Estimates for ideal, clean interfaces

At the ML-estimated r²SCAN+rVV10 level, Cu2CdSiS4(010) (Pmn21) covered by LaNbO4(110) (C2/c) shows an interfacial work of separation of 0.61 J m-2. According to ML-estimated r²SCAN+rVV10, Fm-3m LaMg3(111) on P4/mmm MnIr(101) has an interfacial work of separation of 2.95 J m-2. At the ML-estimated r²SCAN+rVV10 level, Os(0001) (P63/mmc) covered by YSi2(10-10) (P6/mmm) shows an interfacial work of separation of 3.9 J m-2. According to ML-estimated r²SCAN+rVV10, AgLaOS(001) (P4/nmm) covered by BiTi8O7(010) (Cmmm) (remark: this method failed a lab check: work of separation) has an interfacial work of separation of 1.24 J m-2. At the ML-estimated r²SCAN+rVV10 level, Pnnm CuSe2(010) on Fd-3m Bi2Ir2O7(100) shows an interfacial work of separation of 0.7 J m-2. At the ML-estimated r²SCAN+rVV10 level, La(111) deposited on rock salt-structured NaF(001) (remark: this method failed a lab check: a work of adhesion's change between two substrates) shows an interfacial work of separation of 0.5 J m-2. According to ML-estimated r²SCAN+rVV10, P6/mmm YGa2(11-20) on P6222 NbSi2(0001) has an interfacial work of separation of 2.89 J m-2. According to ML-estimated r²SCAN+rVV10, PtSi(100) (Pnma) covered by Bi3Se4(0001) (R-3m) has an interfacial work of separation of 1.03 J m-2. At the ML-estimated r²SCAN+rVV10 level, Ag(111) (Fm-3m) covered by NiB(010) (Cmcm) shows an interfacial work of separation of 2.25 J m-2. According to ML-estimated r²SCAN+rVV10, AgAlTe2(101) (I-42d) covered by Cr2AlC(0001) (P63/mmc) (remark: this method failed a lab check: work of separation) has an interfacial work of separation of 2.34 J m-2. At the ML-estimated r²SCAN+rVV10 level, Fm-3m YSb(100) on R-3m Ti8C5(01-12) shows an interfacial work of separation of 2.03 J m-2. At the ML-estimated r²SCAN+rVV10 level, B(10-11) (R-3m) covered by PtSe2(0001) (P-3m1) (remark: this method failed a lab check: work of separation) shows an interfacial work of separation of 1.66 J m-2. According to ML-estimated r²SCAN+rVV10, CoGe2(110) (Cmce) covered by ZrGe(001) (Pnma) has an interfacial work of separation of 2.58 J m-2. According to ML-estimated r²SCAN+rVV10, Li3NbO4(100) (I-43m) covered by MnAl(001) (P4/mmm) (remark: this method failed a lab check: work of separation) has an interfacial work of separation of 1.33 J m-2. According to ML-estimated r²SCAN+rVV10, SnNb2O6(001) (C2/c) covered by V3B4(001) (Immm) (remark: this method failed a lab check: work of separation) has an interfacial work of separation of 2.16 J m-2. At the ML-estimated r²SCAN+rVV10 level, Ca2Pt3O8(0001) (R-3m) covered by LaPt2(111) (Fd-3m) (remark: this method failed a lab check: work of separation) shows an interfacial work of separation of 2.52 J m-2.